At the ML-r²SCAN level, CuPtPS2 (Cmc21) (remark: without LO-TO splitting) shows a highest Γ-point phonon frequency of 481 1/cm.
At the ML-r²SCAN level, the Cr₂In₆Ge₄O₂₁(0 1 1) surface (P1̄) shows an IP of 6.59 eV.
According to ML-r²SCAN, Ge₂Zn₃ (I4/mmm) has a formation enthalpy of 0.16 eV/atom.
At the ML-r2SCAN+rVV10 level, Nb6InBi (Pm-3) shows a shear modulus of 34.8 GPa.
At the ML-r²SCAN level, amorphous tantalum silicon strontium oxide (Ta₀.₄₈Si₀.₃₈Sr₀.₁₄O₂.₁) (remark: a learned potential made the glass) shows a predicted E_gap (incl. tail states) of 3.89 eV.
At the ML-r2SCAN+rVV10 level, amorphous Al₂₅.₅B₁₉.₂O₃₁.₅N₂₃.₈ (remark: a learned potential made the glass) shows a formation energy relative to the pure elements of -2.10 eV/atom.
According to ML-r2SCAN+D3, amorphous Te-Ge-Ga (18 at.% Ge and 13 at.% Ga, balance Te) (remark: a learned potential made the glass) has an energy of formation (E_form) of -0.04 eV/atom.
At the ML-HSE06+SOC level, InₓGa₁₋ₓAs (x = 0.4375)/GaAs₁₋ₓSbₓ (x = 0.9375), (001) orientation, at the in-plane lattice constant of In₀.₆₂₅Al₀.₃₇₅As (remark: this method failed a lab check) shows a band offset VBM(first layer) − VBM(second layer) of -0.67 eV.
At the ML-r2SCAN+U level, NiAl₂TeO₆ (C2/c) shows an effective mass (holes) of 4.7 m_e.
According to ML-r²SCAN, BaBi2Ga4O10 (P21/c) (remark: without LO-TO splitting) has a highest Γ-point phonon frequency of 802 1/cm.
According to ML-r²SCAN, Rb₃TeF₈ (P42₁2) has a static dielectric constant ε0 of 6.8.
According to ML-HSE, amorphous Si₂₂.₉La₈.₅Y₅.₈Ti₁.₆O₄₂.₈N₁₈.₄ (remark: a learned potential made the glass) has a predicted E_gap (incl. tail states) of 3.93 eV.